Predictions of a model fitted to DFT for real and hypothetical materials (not first-principles results)

Mg2Si2As3P (C2), Al on Si's site / an ML model of the study of a defect (r2SCAN, against HSE06's band edges) (remark: further charges may be stable) / defect formation energy for a midgap Fermi level, minimized over the allowed atomic chemical potentials 0.49 eV
Nd2Cd4Bi2Se3O7 (P-31m) / ML-r2SCAN meta-GGA (remark: without LO-TO splitting) / highest-frequency Γ mode without LO–TO splitting 545 cm^-1
Ba$_{6}$GeN$_{2}$Se (Pmn2$_{1}$, #31), (0 1 0)-oriented surface / ML-r2SCAN meta-GGA / specific surface energy 0.43 J m-2
Pnma CaTiO3(010) on Cmcm Sr3Sn2O7(100) / ML-r2SCAN+rVV10 with HSE06 band edges / barrier height for holes going from CaTiO$_{3}$ to Sr$_{3}$Sn$_{2}$O$_{7}$ 0.27 eV